Machine-learning estimates, not calculations

ML-estimated r2SCAN+rVV10 gives Pnma Sr2Si(001) on R3m KBrO3(11-20) a W_sep of 1.11 J m-2.

ML-estimated r2SCAN+rVV10 gives In(101) on V2C(110) (ζ-Fe2N structure) (remark: this method has passed no lab check, and failed one on pairs that react) a W_sep of 2.62 J m-2.

ML-estimated r2SCAN+rVV10 predicts that an AlTi4N3(0001) (P6_3/mmc)/Mo(110) (Im-3m) junction has a W_sep of 5.7 J m-2.

ML-estimated r2SCAN+rVV10 gives a HfO2(110) (Fm-3m)/AlF3(10-14) (R-3c) junction a W_sep of 1.15 J m-2.